Machine-learning estimates, not calculations

According to surrogate r2SCAN+rVV10, Pbcn V2C(010) on Pnnm InS(010) (remark: this method failed a lab check: work of separation) has a work of separation per unit area of 2.89 J/m^2.

At the surrogate r2SCAN+rVV10 level, PbZrO$_3$(001) on Ba$_3$In$_2$O$_6$(001) shows a work of separation per unit area of 2.67 J/m^2.

According to surrogate r2SCAN+rVV10, Pnma SrSnO3(001) on Fd-3m CoAl2O4(110) has a work of separation per unit area of 3.1 J/m^2.

According to surrogate r2SCAN+rVV10, Mo$_5$Si$_3$(110) on HfH$_2$(112) has a work of separation per unit area of 2.93 J/m^2.

According to surrogate r2SCAN+rVV10, Fe$_2$B(211) on YbPd(111) has a work of separation per unit area of 2.58 J/m^2.

According to surrogate r2SCAN+rVV10, Pm-3m PaIr3(100) on Pnma SrHfO3(101) (remark: this method failed a lab check: work of separation) has a work of separation per unit area of 2.83 J/m^2.

At the surrogate r2SCAN+rVV10 level, the Ti-terminated Ti$_3$SiC$_2$(0001) (312 MAX structure)–Mo(110) interface (remark: this method has passed no lab check, and failed one on pairs that react) shows an interface separation energy of 4.9 J/m^2.

At the surrogate r2SCAN+rVV10 level, BaTe$_2$(112) on BeTe(110) shows a work of separation per unit area of 0.46 J/m^2.

According to surrogate r2SCAN+rVV10, C2/c ZrMo2O8(20-1) on P-3m1 HfSe2(0001) has a work of separation per unit area of 0.2 J/m^2.

At the surrogate r2SCAN+rVV10 level, BeO$_2$H$_2$(001) on Tm$_2$O$_2$S(0001) shows a work of separation per unit area of 0.9 J/m^2.

At the surrogate r2SCAN+rVV10 level, Pnma Co2Si(001) on Pm-3n V3Si(100) shows a work of separation per unit area of 4.43 J/m^2.

According to surrogate r2SCAN+rVV10, SrNb$_4$O$_6$(001) on YCuO$_2$(11$\bar{2}$0) (remark: this method failed a lab check: work of separation) has a work of separation per unit area of 1.64 J/m^2.

According to surrogate r2SCAN+rVV10, Pt$_2$Ge$_3$(100) on MnAs(10$\bar{1}$0) has a work of separation per unit area of 1.82 J/m^2.

At the surrogate r2SCAN+rVV10 level, Mo(100) on Li$_3$Sb(100) (remark: this method failed a lab check: work of separation) shows a work of separation per unit area of 2.14 J/m^2.

At the surrogate r2SCAN+rVV10 level, Fm-3m CoSi2(111) on I4/mmm Sr2TiO4(001) (remark: this method failed a lab check: work of separation) shows a work of separation per unit area of 1.1 J/m^2.

According to surrogate r2SCAN+rVV10, Al(111) on Ti-ended Ti5Si3(10−11) (Mn5Si3 structure) (remark: this method has passed no lab check, and failed one on pairs that react) has an interface separation energy of 2.97 J/m^2.

According to surrogate r2SCAN+rVV10, ScNi$_2$(111) on hexagonal BN(0001) (remark: this method failed a lab check: work of separation) has a work of separation per unit area of 1.02 J/m^2.

According to surrogate r2SCAN+rVV10, MoSi$_2$(101) on La$_2$Hf$_2$O$_7$(110) (remark: this method failed a lab check: work of separation) has a work of separation per unit area of 0.97 J/m^2.

According to surrogate r2SCAN+rVV10, LaSn$_3$(111) on Sc$_5$Si$_3$(0001) has a work of separation per unit area of 1.85 J/m^2.

At the surrogate r2SCAN+rVV10 level, Fe$_4$N(100) on K$_2$HgO$_2$(001) (remark: this method failed a lab check: work of separation) shows a work of separation per unit area of 2.07 J/m^2.

According to surrogate r2SCAN+rVV10, C2/m Nb2Se(100) on Pm-3m TiTc(110) has a work of separation per unit area of 3 J/m^2.

According to surrogate r2SCAN+rVV10, Gd$_2$BiO$_2$(101) on t-ZrO$_2$(001) (remark: this method failed a lab check: work of separation) has a work of separation per unit area of 1.58 J/m^2.

According to surrogate r2SCAN+rVV10, AuSn$_4$(001) on CuScO$_2$(10$\bar{1}$0) (remark: this method failed a lab check: work of separation) has a work of separation per unit area of 0.59 J/m^2.

At the surrogate r2SCAN+rVV10 level, P63/mmc Ti3SiC2(0001) on P63/mmc MoSe2(0001) (remark: this method failed a lab check: work of separation) shows a work of separation per unit area of 2.08 J/m^2.

At the surrogate r2SCAN+rVV10 level, YB$_2$(11$\bar{2}$0) on YGe(001) shows a work of separation per unit area of 2.18 J/m^2.

According to surrogate r2SCAN+rVV10, Sn(110) on PdHg(110) has a work of separation per unit area of 1.68 J/m^2.

According to surrogate r2SCAN+rVV10, HfRu(100) on body-centered cubic W(110) has a work of separation per unit area of 5.65 J/m^2.

At the surrogate r2SCAN+rVV10 level, ScB$_{12}$(100) on PtGe(001) shows a work of separation per unit area of 2.35 J/m^2.

At the surrogate r2SCAN+rVV10 level, Co$_2$Si(001) on HfN(100) shows a work of separation per unit area of 2.98 J/m^2.

At the surrogate r2SCAN+rVV10 level, the OsO$_2$(101) (rutile structure)–Ga(010) interface (remark: this method has passed no lab check, and failed one on pairs that react) shows an interface separation energy of 2.19 J/m^2.

According to surrogate r2SCAN+rVV10, Zr$_5$Te$_4$(110) on NiSb(10$\bar{1}$0) has a work of separation per unit area of 1.03 J/m^2.

According to surrogate r2SCAN+rVV10, Fm-3m HfN(100) on P213 PdGa(100) has a work of separation per unit area of 2.44 J/m^2.